C6H9N15O4 (P-1, #2) by ML-r2SCAN -> electron polaron binding 212 meV
Bi8Te6Se2S3O (Cmmm, #65) by ML-r2SCAN+rVV10 and r2SCAN -> electron polaron binding 11 meV
Np3Sn2Bi2P3S17 (P-1) by ML-r2SCAN+rVV10 and r2SCAN -> electron polaron binding 71 meV
Rb3Cd2I7 (I4/mmm, #139) by ML-r2SCAN+rVV10 and r2SCAN -> electron polaron binding 38 meV
CdAlAsTe (R3m, #160) by ML-r2SCAN+rVV10 and r2SCAN -> electron polaron binding 5 meV
BaGe2B2O8 (Pnma, #62) by ML-r2SCAN -> electron polaron binding 156 meV
Mg2NbN3 (C2/c, #15) by ML-r2SCAN -> electron polaron binding 96 meV
C10H20ClNO3 (Cc) by ML-r2SCAN+rVV10 and r2SCAN -> electron polaron binding 178 meV
ZrSnGa2O7 (C2, #5) by ML-r2SCAN -> electron polaron binding 118 meV
MgCdTe2 (P3m1, #156) by ML-r2SCAN+rVV10 and r2SCAN -> electron polaron binding 12 meV
AgScO2 (P63/mmc) by ML-r2SCAN -> electron polaron binding 87 meV
Ag2TaSbO6 (Imma) by ML-r2SCAN -> electron polaron binding 104 meV
KAl3CdTe2O4 (Pnma, #62) by ML-r2SCAN -> electron polaron binding 66 meV
lithium indium disulfide (R-3m, #166) by ML-r2SCAN -> electron polaron binding 69 meV
Ba5Ga2PN7 (P-3m1, #164) by ML-r2SCAN -> electron polaron binding 77 meV
Na3LaAs2 (P-3m1, #164) by ML-r2SCAN -> electron polaron binding 28 meV